Approximate values from a learned model for known or invented materials (not calculations).

Within ML-r²SCAN, the cubic LaYNi₄ (111) surface (F-43m) is found to have a work function Φ of 2.82 eV. Within ML-r²SCAN with HSE06 band edges, a Zrᵢ center in tetragonal ZnZrN₂ (I4₁/amd) (remark: further charges may be stable) is found to have a (+1/0) defect level above the top of the valence band of 1.75 eV. the junction between LaₓBi₁₋ₓScO₃ (x = 0.5) and LaₓY₁₋ₓScO₃ (x = 0.5) on CaZr₀.₅Ge₀.₅O₃(001) was studied in an ML model of a dielectric-dependent hybrid with spin–orbit coupling (remark: this method failed a lab check), where its valence-band offset (La₀.₅Bi₀.₅ScO₃ minus La₀.₅Y₀.₅ScO₃) equals 0.87 eV. the rhombohedral ZrTa(BO₃)₂ (2-1-16) surface (R3) was studied in ML-RPBE, where its C adsorption energy (RPBE) equals 3.14 eV. orthorhombic BiCrS₃ (Pnma) was studied in ML-r²SCAN+U and PBEsol+U, where its static εr equals 33.1. Within ML-r²SCAN+U+rVV10, Cs2MnTlWCl10 (P-1) is found to have an electron effective mass of 4.0 m_0. amorphous Bi–Si–O–N (22.7 at.% Bi, 17.9 at.% Si, 38.6 at.% O and 20.8 at.% N) was studied in ML-r²SCAN with HSE06's shift (remark: a learned potential made the glass; this method failed a lab check), where its predicted Tauc gap equals 3.07 eV. amorphous B31Co26Fe33Ta10 alloy was studied in ML-r²SCAN (remark: a learned potential made the glass; the modulus is about 15% above a fully relaxed glass's), where its Young's modulus E equals 208 GPa. BaZnS2 (Pnma) was studied in ML-r²SCAN, where its optical dielectric constant equals 5.23. Within ML-r²SCAN, the monoclinic Ba₄PdAg₂ (100) surface (C2/m) is found to have a work function Φ of 2.41 eV. amorphous Co92Ta8 was studied in ML-r²SCAN (remark: a learned potential made the glass), where its energy of formation from the elements equals 0.09 eV atom⁻¹. Within ML-HSE06+D3, cubic CaLaPd₄ (F-43m) is found to have a ΔEf of -0.78 eV atom⁻¹.